Estimated by a model fitted to DFT

## I4/mmm Gd2BiO2(001)/Fd-3m ZnAl2O4(100)
surrogate r²SCAN+rVV10 results
remark: this method failed a lab check: work of separation
interfacial work of separation: 2.9 J/m²

## Pbam Ru5Si3(010)/P6/mmm ThNi2(10-10)
surrogate r²SCAN+rVV10 results
interfacial work of separation: 4.9 J/m²

## P6/mmm TiB2(0001) on P-3m1 Ba5Ta4O15(0001)
surrogate r²SCAN+rVV10 results
remark: this method failed a lab check: work of separation
interfacial work of separation: 0.9 J/m²

## Fd-3m LaMg2(100)/Fm-3m NaF(100)
surrogate r²SCAN+rVV10 results
remark: this method failed a lab check: work of separation
interfacial work of separation: 0.6 J/m²

## Fm-3m Ir(111) on Pm-3m LaSn3(111)
surrogate r²SCAN+rVV10 results
interfacial work of separation: 3.3 J/m²

## Pm-3m TlCl(110)/I4/mmm Ba2ZrO4(001)
surrogate r²SCAN+rVV10 results
interfacial work of separation: 0.6 J/m²

## Pm-3m PdCu3(100)/P4/nmm PbBrF(001)
surrogate r²SCAN+rVV10 results
remark: this method failed a lab check: work of separation
interfacial work of separation: 0.6 J/m²

## Cmce Ga(111)/Pm-3m YbHg(100)
surrogate r²SCAN+rVV10 results
interfacial work of separation: 2.3 J/m²

## Fm-3m NaBr(110) on Pnma BaBr2(100)
surrogate r²SCAN+rVV10 results
interfacial work of separation: 0.3 J/m²

## P42/mnm MoO2(100) on P213 RhSi(100)
surrogate r²SCAN+rVV10 results
interfacial work of separation: 1.4 J/m²

## Pm-3m Sr3BiN(110)/Ia-3 Gd2O3(110)
surrogate r²SCAN+rVV10 results
interfacial work of separation: 1.5 J/m²

## Fm-3m HfO2(110)/P-4m2 InGaP2(100) [zincblende (110)]
surrogate r²SCAN+rVV10 results
interfacial work of separation: 0.9 J/m²